However they are worded, all statements below give machine-learned estimates of the named method's results, not calculations or measurements. Some random noise has been added.

The surrogate HSE06 number for the interstitial detachment energy (cost of moving the added interstitial far from the cluster, all species neutral) of the Mn interstitial held at a vacancy with two Al on neighbouring lattice sites in Ge is 2.73 eV.
Applied to germanium containing the vanadium interstitial attached to a vacancy with one Sb on neighbouring lattice sites (remark: all defects neutral), surrogate HSE06 gives the interstitial-to-cluster binding energy as about 2.77 eV.
Method: surrogate r2SCAN; property: interfacial segregation energy; structure: substitutional C at the interface that Si(001) forms with HfGe (remark: an idealized interface); value: -0.9 eV.
Going by surrogate HSE06, the pair binding energy (energy of the isolated neutral defects minus that of the neutral pair) for fluorite CaF2 with the Ta_i defect sitting right next to Sc on the Ca sublattice should be -0.05 eV.
